Properties predicted by machine learning for materials that may not exist (not simulated directly)

| crystal | space group | system | theory | remark | result |
|---|---|---|---|---|---|
| Er2O2(GeN2) | P-3m1 | - | ML-HSE06 | 4f levels left out | estimated energy gap 3.79 eV |
| Pr4Co3O10 | P21/c | - | ML-r²SCAN+U+rVV10 | - | plasma frequency ωp 1.59 eV |
| NaRa2AmO6 | P21 | - | ML-HSE06 | - | ion-clamped dielectric constant 3.90 |
| amorphous 60SnO2-21ZnO-19GeO2 (mol%) | - | - | ML-r²SCAN with HSE06's shift | a learned potential made the glass; this method failed a lab check | estimated Tauc band gap 2.41 eV |
| PdSe2 monolayer contacted by Cu(111) | - | - | ML-r²SCAN+rVV10 with HSE06 band edges | this method failed a lab check | n-type Schottky barrier 0.91 eV |
| V3Ge3Sb12Ir8Se6 | P-1 | (021)-oriented surface | ML-r2SCAN | - | E_vac − E_VBM 4.91 eV |
| Pm-3m TbMg(100) on Fdd2 Sr3As4(110) | - | - | ML-r²SCAN+rVV10 | this method failed a lab check | ideal work of separation 2.20 J/m^2 |
| K2Pd2Sn | Immm | - | ML-r2SCAN | - | shear modulus μ 14.3 GPa |